Estimated by a model fitted to DFT

{"compound": "V2C(110)/Ti3InN(110) junction", "method": "ML-r2SCAN+rVV10", "work of separation [J m-2]": 5.3}
{"compound": "CuPd(110) in contact with MoN(10−10)", "method": "ML-r2SCAN+rVV10", "remark": "this method has passed no lab check, and failed one on pairs that react", "work of separation [J m-2]": 2.5}
{"compound": "Fm-3m Ca(110) on R-3m Ba3P2O8(0001)", "method": "ML-r2SCAN+rVV10", "remark": "this method failed a lab check: work of separation", "work of separation [J m-2]": 0.6}
{"compound": "WN(10-10)/Ni2B(211) junction", "method": "ML-r2SCAN+rVV10", "work of separation [J m-2]": 2.2}
{"compound": "Cu3Au(110)/Pt3Si(110) junction", "method": "ML-r2SCAN+rVV10", "work of separation [J m-2]": 3.1}
{"compound": "NiSi3P4(102)/BeS(110) junction", "method": "ML-r2SCAN+rVV10", "work of separation [J m-2]": 0.3}
{"compound": "AuSn(0001)/ZrTe(10-11) junction", "method": "ML-r2SCAN+rVV10", "work of separation [J m-2]": 2.1}
{"compound": "ThTe(110)/RuSi(110) junction", "method": "ML-r2SCAN+rVV10", "remark": "this method failed a lab check: work of separation", "work of separation [J m-2]": 2.5}
{"compound": "Ti5Si4(101)/PtS(101) junction", "method": "ML-r2SCAN+rVV10", "remark": "this method failed a lab check: work of separation", "work of separation [J m-2]": 2.8}
{"compound": "LaRu2(100)/ZrW2(100) junction", "method": "ML-r2SCAN+rVV10", "work of separation [J m-2]": 5.5}
{"compound": "Co2FeAl(111)/Mg2Si(111) junction", "method": "ML-r2SCAN+rVV10", "remark": "this method failed a lab check: work of separation", "work of separation [J m-2]": 2.7}
{"compound": "Nb3Ge(110)/Ru(0001) junction", "method": "ML-r2SCAN+rVV10", "work of separation [J m-2]": 4.9}
{"compound": "PtO2(100)/CuInTe2(110) junction", "method": "ML-r2SCAN+rVV10", "work of separation [J m-2]": 1.5}
{"compound": "BeAl2O4(100)/MnO2(101) junction", "method": "ML-r2SCAN+rVV10", "work of separation [J m-2]": 2.8}
{"compound": "V3S(100)/NaF(100) junction", "method": "ML-r2SCAN+rVV10", "remark": "this method failed a lab check: work of separation", "work of separation [J m-2]": 0.9}
{"compound": "HfMo2(100)/Y3Ge4(001) junction", "method": "ML-r2SCAN+rVV10", "work of separation [J m-2]": 3.8}
{"compound": "SrHg(110)/PdGa(110) junction", "method": "ML-r2SCAN+rVV10", "work of separation [J m-2]": 2.1}
{"compound": "Ta2B(001)/Al(100) junction", "method": "ML-r2SCAN+rVV10", "work of separation [J m-2]": 4}
{"compound": "P63/mmc Ti2AlC(0001) on Pnma IrGe(011)", "method": "ML-r2SCAN+rVV10", "work of separation [J m-2]": 4.4}
{"compound": "PdGa(110)/Nb4AlC3(0001) junction", "method": "ML-r2SCAN+rVV10", "work of separation [J m-2]": 3.7}
{"compound": "β-Co(100)/Cu2CdSiS4(010) junction", "method": "ML-r2SCAN+rVV10", "remark": "this method failed a lab check: work of separation", "work of separation [J m-2]": 1.6}
{"compound": "Pd(110)/ZnSe(110) junction", "method": "ML-r2SCAN+rVV10", "remark": "this method failed a lab check: work of separation", "work of separation [J m-2]": 2}
{"compound": "HfB12(111)/MoSi2(110) junction", "method": "ML-r2SCAN+rVV10", "work of separation [J m-2]": 4.2}
{"compound": "NiSi(001)/LaBO3(101) junction", "method": "ML-r2SCAN+rVV10", "remark": "this method failed a lab check: work of separation", "work of separation [J m-2]": 1.1}
{"compound": "NbSe2(0001)/Co2Al9(101) junction", "method": "ML-r2SCAN+rVV10", "work of separation [J m-2]": 1.6}
{"compound": "P63/mmc MoSe2(0001) on R-3m RbPrSe2(0001)", "method": "ML-r2SCAN+rVV10", "work of separation [J m-2]": 0.3}
{"compound": "TaIr3(100)/NaCl(110) junction", "method": "ML-r2SCAN+rVV10", "remark": "this method failed a lab check: work of separation", "work of separation [J m-2]": 0.7}
{"compound": "CaMg2As2(0001)/CsCuO(110) junction", "method": "ML-r2SCAN+rVV10", "work of separation [J m-2]": 0.5}
{"compound": "Cu2SnTe3(010)/Nb3Sn(110) junction", "method": "ML-r2SCAN+rVV10", "work of separation [J m-2]": 2.8}
{"compound": "I4/mcm Ta2Si(101) on P6/mmm CoSn(20-21)", "method": "ML-r2SCAN+rVV10", "work of separation [J m-2]": 3.5}
{"compound": "Pd(100)/cubic C(110) junction", "method": "ML-r2SCAN+rVV10", "remark": "this method failed a lab check: work of separation", "work of separation [J m-2]": 4.2}
{"compound": "FeSn(0001)/AlF3(0001) junction", "method": "ML-r2SCAN+rVV10", "remark": "this method failed a lab check: work of separation", "work of separation [J m-2]": 0.6}